Surrogate-model predictions

| compound | space group | system | method | result |
|---|---|---|---|---|
| alpha-quartz SiO₂ | - | nearest-neighbor Nb_Si–V_O pair | ML-predicted HSE06 | pairing energy (energy cost of separating the pair) for Nb_Si⁺ + V_O⁰ ⇌ (Nb_Si–V_O)⁺ 0.83 eV |
| 4H-SiC | P63mc | F on C's site next to interstitial C | estimated HSE06 | pairing energy (energy cost of separating the pair) for F_C⁺ + Cᵢ⁺ ⇌ (F_C–Cᵢ)²⁺ 2.88 eV |
| ferroelectric orthorhombic HfO₂ | - | nearest-neighbor As_O–N_O pair | ML-HSE06 | pairing energy (energy cost of separating the pair) for As_O³⁺ + N_O⁺ ⇌ (As_O–N_O)⁴⁺ 2.82 eV |